Every entry in this file is a machine-learned estimate of what the listed functional would return, not a calculated or measured result. Some random noise has been added.

Property: work of separation after relaxation; system: the Sb(0001)/GaN(11-20) (wurtzite structure) interface after the addition of 7.9 S atoms per square nanometre (remark: this method failed its lab check); ML-estimated r2SCAN+rVV10 value: about 0.4 J/m2.
For Ta(110) on wurtzite-type AlN(11-20) with 6.2e14 atoms/cm² of Si where the two meet (remark: not checked against measurements), we find the ML-estimated r2SCAN work of separation (relaxed, with the impurity staying on whichever surface gives the lower energy) to be about 1.88 J/m2.
Density functional theory with ML-estimated HSE06 puts the binding energy (separated minus paired, all defects neutral) for Si at a site normally held by O in the first coordination shell of the W interstitial in SrTiO3 (I4/mcm) at 2.72 eV.
The table lists the ML-estimated r2SCAN work of adhesion (energy per area to part the interface into relaxed surfaces, leaving the impurity where the energy is lower) for Cu3Au(111) on SrO(001) (rock salt structure) with O impurities at 1.4e15 cm⁻² between them (remark: not checked against measurements) as 0.77 J/m².
Property: pair binding energy (neutral charge states, negative if unbound); system: a single Bi atom replacing Zr immediately neighbouring substitutional Si on the O site in monoclinic ZrO2; ML-estimated HSE06 value: about 4.2 eV.
For the P_Ge substitutional defect and the Sn_Si substitutional defect in adjacent positions in the SiGe, ordered as zinc blende (the real alloy is random) lattice (remark: all defects neutral), the pairwise binding energy expected from ML-estimated HSE06 is 0.7 eV.
With ML-estimated HSE06, the neutral binding energy (referenced to the two isolated neutral defects, positive if pairing is favoured) for H occupying one As site next to Cl occupying one As site in zinc-blende AlAs is 1.9 eV.
The predicted full dissociation energy (cost of separating the cluster into a vacancy and individual dopants, all neutral) for the vacancy-centred B2AsV cluster in silicon, using ML-estimated HSE06, is 3.1 eV.
The table lists the ML-estimated r2SCAN relaxed work of separation (cost per unit area of detaching the film, with the impurity on the more favourable face) for Sb(0001) on bixbyite-type Sc2O3(110) with 2.9 atoms of Cl per square nanometre trapped beneath the film (remark: not checked against measurements) as 0.3 J/m2.
This section concerns Cu(111)/TaN-ended ε-TaN-type TaN(11-21) with Cl at an areal density of 12.9 nm^-2 between film and substrate (remark: not checked against measurements), whose relaxed work of separation (cost per unit area of detaching the film, with the impurity on the more favourable face) in ML-estimated r2SCAN is about 1.6 J/m2.
